Approximate values: calculated results with some random noise added.

At the approximate r2SCAN level, the ideal work of separation with unrelaxed surfaces for a crystalline Ir3Pt gate electrode on a-Al2O3, interfacial oxygen 4.5 nm⁻² (remark: a learned potential made the glass) is 2.0 J/m².
The approximate r2SCAN+rVV10 functional places the separation work for SiO2(101) [I-42d] covered by rhombohedral KErTe2(10-14) at about 1.58 J/m².
The value we adopt for the approximate r2SCAN+rVV10 separation work of I4/m Nb5Se4(110) on P63/mmc NiAs(10-10) is about 1.28 J/m².
Approximate r2SCAN impurity segregation energy (interface minus bulk Al0.25Ga0.75N) for O in place of N at the interface of Al0.25Ga0.75N on GaN(0001) (2.85×10¹⁴ per cm²): 0.0 eV.
For Hf on Al's site next to Zn on Al's site in wurtzite AlN (P63mc), we find the approximate HSE06 charge-state transition level (-/0) referenced to the VBM to be 5.29 eV.
The approximate HSE06 value of the metastable charge-state transition level (5+/6+) under the CBM for the aluminum-carbon pair (Al_{In}–C_{O}) in c-indium oxide (remark: Al_In–C_O(+6) may not be converged) is 0.53 eV.
The approximate r2SCAN result for the charge-state transition level (-/+) referenced to the VBM of the calcium-calcium pair (Ca_{Ga}–Ca_{Ga}) in wurtzite gallium nitride (remark: the host may rearrange around Ca_Ga–Ca_Ga(+1)) is -0.01 eV.
Question: For substitutional As on Ge or Si sites at the Si/Si0.75Ge0.25(001) heterointerface (1.66×10¹⁴ per cm²) (remark: the alloy is an ordered stand-in), what is the impurity segregation energy (interface minus bulk Si0.75Ge0.25) in approximate HSE06? Answer: 0.0 eV.
Approximate HSE06 predicts the metastable charge-state transition level (4-/3-) under the CBM for a beryllium–oxygen divacancy (Va_{Be}–Va_{O}) in wurtzite beryllium oxide (P63mc) (remark: v_Be–v_O(-4) is lower with its parts further apart; v_Be–v_O(-4) may not be converged) to be about 0.19 eV.
Going by approximate r2SCAN+rVV10 with HSE06 band edges, the valence-band edge of Ga2O3 above that of YAlO3 for orthorhombic YAlO3(110) covered by rhombohedral Ga2O3(10-11) should be about -0.6 eV.
Going by approximate r2SCAN, the migration energy for two-dimensional diffusion in the (0 0 1) plane for migration of the chlorine interstitial in hexagonal tungsten disulfide (P63/mmc, bulk 2H, charge state +1) should be about 0.33 eV.
We consider hexagonal K3As(0001) covered by cubic ZnSe(110), for which the approximate r2SCAN+rVV10 with HSE06 band edges valence-band edge of ZnSe above that of K3As is -1.6 eV.
Modelling monolayer GeSe on Ni(111) (remark: the sheet didn't stay whole) with approximate r2SCAN+rVV10, one finds that the work of separation without relaxation is 2.08 J/m².
With the approximate HSE06 functional, the impurity segregation energy (interface minus bulk In0.5Al0.5As) for N in place of As at the interface of In0.5Al0.5As on In0.5Ga0.5As(001) (1.44×10¹⁴ per cm²) works out to about -0.1 eV.
The conduction-band edge of PtSe2 above that of HfS2 for a bilayer with PtSe2 on top of HfS2, according to approximate r2SCAN+rVV10 with HSE06 band edges, is 0.4 eV.
For the sulfur-sulfur pair (S_{C}–S_{C}) in diamond (carbon), the approximate HSE06 charge-state transition level (-/0) referenced to the VBM is about 4.31 eV.
